Sc$_{2}$Te$_{2}$S (space group Immm) was studied in ML-DFT-r2SCAN (remark: without LO-TO splitting), where its highest Γ-point phonon frequency equals 299 1/cm. SiCaON glass (33.2 at.% Si, 4.1 at.% Ca, 47 at.% O and 15.7 at.% N) was studied in ML-r2SCAN with HSE06's shift (remark: a learned potential made the glass; this method failed a lab check), where its estimated Tauc band gap equals 5.63 eV.